Estimates, from a fitted model

For each compound: ML-estimated band gap [electronvolts]; ML-estimated bulk modulus K [GPa]; ML-estimated energy of formation [eV/atom]
ordered ZnTe₀.₂₅S₀.₇₅: 2.86 73 -0.91
N2SnSr: 1.83 130 -0.57
CaZrO0.1S2.9: 2.15 76 -2.08
LaBiO₄: 2.38 120 -2.20
K₃Ta₂SbS₁₁: 2.13 19.6 -0.94
Al2AgAsSe2: 2.17 62 -0.70
Al₀.₈₇In₀.₁₃N (P6₃mc): 4.70 189 -1.42
Ga2SiAg2B6S15: 2.99 42.4 -0.59
Cd₀.₅₈Pb₀.₄₂Se: 1.17 36.5 -0.57
Cs₂CeN₂: 1.40 30.8 -0.74
Hf₀.₈Nb₁.₂N₃.₀₃O₀.₁₂: 1.58 258 -1.36
AgAl₀.₈Fe₀.₂O₂: 2.74 168 -2.03
FeTeF: 1.24 47.4 -1.22
Cs2KFeCl6: 2.22 18.8 -1.87
NaCd0.1Zn0.9As: 1.09 39.4 -0.50
La₂.₂Nd₀.₈AlO₆: 5.51 148 -3.74
Sc6RhI10: 0.75 23.2 -1.32
Cs₀.₂Rb₀.₈InS₂: 3.23 24.8 -1.15
KBaH3: 4.31 20.6 -0.49
Ba₄Sr₄Ta₂Ge₄O₂₁: 4.48 89 -2.93
Fe(BrO₃)₃: 2.47 33.0 -0.25
Ni₀.₇Cu₀.₃O: 2.01 159 -1.13
Sn₃MoO₆: 2.30 28.7 -1.70
InCuSe₁.₂₄S₀.₇₆: 1.11 60 -0.55
Mg₂Ge₀.₅₇Si₀.₄₃: 0.74 54 -0.32
Mg0.16Mn0.84GeN2: 2.79 161 -0.46
Ca₃CoCr₀.₂O₆Rh₀.₈: 1.16 135 -2.41
Ge0.1Sn0.9F4 (I4/mmm): 6.28 35.5 -2.49
MgCr₀.₅In₁.₅S₄: 1.78 74 -1.03
Fe₀.₉₅Sr₀.₀₅OS: 1.30 67 -1.11
In₃CuAg₂Se₆: 1.08 48.5 -0.48
CsCd₀.₈Zn₀.₂Sb: 0.63 21.9 -0.46